Every entry in this file is a machine-learned estimate of what the listed functional would return, not a calculated or measured result. Some random noise has been added.

Within the ML-estimated r2SCAN approximation, the minimum segregation energy (interface minus semiconductor interior, at the most favourable site) for a single Na interstitial at the interface of HfRu (relaxed from COD 1538250) on Si(110) (remark: an idealized interface) takes the value -1.3 eV.
Turning to S on the O sublattice paired with one Sb atom in place of a host O atom at nearest-neighbour distance in ZrO2, the ML-estimated HSE06 binding energy (energy released when two neutral defects form a neutral pair) amounts to 0.3 eV.
For reference, the ML-estimated HSE06 neutral-pair binding energy (positive when the pair is more stable than its separate neutral parts) for H at an interstitial site and substitutional Ni side by side in germanium is about 1.68 eV.
Question: For N-ended antiperovskite-type Ti3AlN(001) covered first with 9.9e14 atoms/cm² of O and then with Cr(110) (remark: not checked against measurements), what is the separation energy per unit area (after relaxation, impurity kept on the side that minimizes the energy) in ML-estimated r2SCAN? Answer: 2.57 J/m2.
Estimated interfacial work of separation (both surfaces relaxed, impurity retained by the one that binds it more strongly) for an overlayer of W(110) on ZnO(10-10) (wurtzite structure) with Zr impurities at 5.0e14 cm⁻² at the buried interface (remark: this method failed a lab check: a work of adhesion's change between two substrates) (ML-estimated r2SCAN+rVV10): 3.31 J/m2.
The short answer is that the ML-estimated HSE06 association energy (energy released on pairing, with all species neutral) for the nearest-neighbour configuration of Cd occupying one Ge site and one Cr atom in place of a host Ge atom in SiGe (F-43m) is 0.74 eV.
The ML-estimated r2SCAN result for the interfacial dopant segregation energy of the PtTe2/Si(110) heterointerface hosting the N_Si substitutional defect (remark: an idealized interface) is -1.51 eV.
For FeB-type TiB(101) covered first with 1.2e15 H atoms per square centimetre and then with Cr(110) (remark: not checked against measurements), the ML-estimated r2SCAN impurity-modified work of separation is about 2.2 J/m².
